monoclinic BaNi(SeO$_{4}$)$_{2}$ in #12, evaluated at temperature T = 300 K / ML-r²SCAN+U / frequency at 90% cumulative lattice thermal conductivity: 254 cm-1
monoclinic Hf$_{3}$GeO$_{8}$ in #3 / ML-r2SCAN / vibrational free energy at 1000 K: -199 meV per atom
tetragonal Ge$_{2}$IrAu in #139 / ML-r2SCAN / absorptive part of the interband relative permittivity at 0.5 eV: 28.0
tetragonal Mo$_{2}$Ni$_{21}$B$_{7}$ in #140 / ML-r2SCAN / daylight transmission at 10 nm thickness: 20.2 %
Mg$_{0.0625}$Cd$_{0.0625}$Zn$_{0.875}$O/Al$_{0.5}$Ga$_{0.5}$N heterojunction (substrate: ZnO(10$\bar{1}$0)) / ML-HSE06+SOC / estimated bandgap of the second layer: 3.51 eV
cubic HfPdCuIn in #216 / ML-r2SCAN / total magnetic moment per atom: 0.000 μB/atom
orthorhombic CuSrSnO$_{4}$ in #74 / ML-r2SCAN / shear-wave speed c$_{s}$: 2.69 km s⁻¹
tetragonal NiPtCo$_{6}$ in #123 / ML-r2SCAN / ω$_{p}$,max: 6.48 eV